Approximate values: calculated results with some random noise added.

The approximate HSE06 hybrid DFT data give the E_bind (> 0 is attractive) for neutral pair from neutral constituents for the O_i-Mg_Si complex in β-silicon nitride (P63/m) (remark: Mg_Si–O_i(0) can rearrange into a lower defect; Mg_Si–O_i can rearrange into a lower defect) as 1.24 eV.
The E_bind (> 0 is attractive) for neutral pair from neutral constituents for the Si_Al-C_O complex in corundum (aluminum oxide), according to approximate HSE06 hybrid DFT, is about 5.47 eV.
The approximate HSE06 hybrid DFT prediction for the E_bind (> 0 is attractive) for neutral pair from neutral constituents of the Sr_La-F_O complex in A-lanthana (remark: a level of F_O(0) may be missing) is about 5.1 eV.
For the E_bind (> 0 is attractive) for neutral pair from neutral constituents for the Cl_O-C_O complex in baddeleyite (zirconium dioxide) (remark: a level of C_O–Cl_O may be missing), the approximate HSE06 hybrid DFT value is 2.4 eV.
With exchange and correlation described by approximate HSE06 hybrid DFT, the E_bind (> 0 is attractive) for neutral pair from neutral constituents for the V_Ge-C_Si complex in zinc-blende SiGe (ordered alloy phase) (remark: C_Si–v_Ge(0) can rearrange into a lower defect; C_Si(0) can rearrange into a lower defect; v_Ge(0) can rearrange into a lower defect) is 0.60 eV.
At the approximate HSE06 hybrid DFT level, the E_bind (> 0 is attractive) for neutral pair from neutral constituents for the Nb_Ti-Mg_Ti complex in tetragonal STO (remark: sensitive to the host's soft mode; the perfect host can distort, which the reference lacks; the host may rearrange around Mg_Ti(0)) is about 2.17 eV.
Q: What is the approximate HSE06 hybrid DFT E_bind (> 0 is attractive) for neutral pair from neutral constituents for the V_F-Na_Ca complex in fluorite calcium fluoride? A: about 7.0 eV.
At the approximate HSE06 hybrid DFT level, the E_bind (> 0 is attractive) for neutral pair from neutral constituents for the Se_S-Re_Mo complex in molybdenite (molybdenum disulphide) (P63/mmc) (remark: the donor level of Re_Mo is probably too deep) is -0.30 eV.
The approximate HSE06 hybrid DFT E_bind (> 0 is attractive) for neutral pair from neutral constituents for the V_Mg-Sc_Mg complex in magnesium oxide (MgO) is 5.68 eV.
